Output of a DFT surrogate:

Crystal; Symmetry; Functional; Remark; Maximum zone-center phonon frequency (no LO-TO splitting) [cm-1]
Zn2GeSnAs4; I-4, tetragonal; ML-DFT-HSE06; without LO-TO splitting; 270
Zr6FeSbI3Cl22; R-3m, rhombohedral; ML-r2SCAN+rVV10; without LO-TO splitting; 353
GaInTiO5; P-1, triclinic; ML-DFT-r2SCAN; without LO-TO splitting; 805
Ti2CuNiIr4; Pmmn, orthorhombic; ML-DFT-r2SCAN; without LO-TO splitting; 281
ordered SrSe0.8S0.2; I4/mmm, tetragonal; ML-r2SCAN+rVV10; without LO-TO splitting; 216
KBaYSi2O7; C2, monoclinic; ML-DFT-r2SCAN; without LO-TO splitting; 1024
FeVWO7; P-1, triclinic; ML-r2SCAN+U+rVV10; without LO-TO splitting; 1026
BaSrAgBi; F-43m, cubic; ML-r2SCAN+rVV10; without LO-TO splitting; 105
Sr2BeGe2O7; P-421m, tetragonal; ML-DFT-r2SCAN; without LO-TO splitting; 917
Na3CaTa3Fe2O12; C2/m; ML-r2SCAN+U; without LO-TO splitting; 857
SrYLaTe4; P2/m, monoclinic; ML-r2SCAN+rVV10; without LO-TO splitting; 172
Ba10LiTeAsH4O18; P-31c, trigonal; ML-r2SCAN+rVV10; without LO-TO splitting; 2636
ZrOSe; P213; ML-DFT-r2SCAN; without LO-TO splitting; 523
Y3BiTe4O14; R-3m, rhombohedral; ML-DFT-r2SCAN; without LO-TO splitting; 710
Ca5P3F; P63/mcm, hexagonal; ML-DFT-r2SCAN; without LO-TO splitting; 372
Li2CeCl6; P-31c, trigonal; ML-r2SCAN+rVV10; without LO-TO splitting; 335
CdAsP; I212121, orthorhombic; ML-DFT-r2SCAN; without LO-TO splitting; 385
CaCdTi2O6; R3, rhombohedral; ML-DFT-r2SCAN; without LO-TO splitting; 721
GaPO4; P2/c; ML-DFT-r2SCAN; without LO-TO splitting; 1206
SrClF5; P-1, triclinic; ML-PBE0; without LO-TO splitting; 662
Sr2Ca6Ta3NbO18; P1, triclinic; ML-DFT-r2SCAN; without LO-TO splitting; 839
SrCaW2O8; I-4m2, tetragonal; ML-r2SCAN+U; without LO-TO splitting; 967
In7IrTaO8; F-43m; ML-DFT-r2SCAN; without LO-TO splitting; 756
Ca3In2Bi4; Pnnm; ML-r2SCAN+rVV10; without LO-TO splitting; 202
Y4N2S2Se; C2/m, monoclinic; ML-DFT-r2SCAN; without LO-TO splitting; 641
Tl2Sr3Cl8; C2/m; ML-r2SCAN+rVV10; without LO-TO splitting; 219
Mg2Sn3Sb4Au24; R-3m, rhombohedral; ML-DFT-r2SCAN; without LO-TO splitting; 192
VSe2I2; C2/m, monoclinic; ML-DFT-r2SCAN; without LO-TO splitting; 340
BaMn2Sb2; I4/mmm; ML-r2SCANh; without LO-TO splitting; 206
Mo2O5; P-1; ML-r2SCAN+U; without LO-TO splitting; 903
CsLiSnCl6; P312; ML-r2SCAN+rVV10; without LO-TO splitting; 343
TiVS4; I222; ML-r2SCAN+U; without LO-TO splitting; 415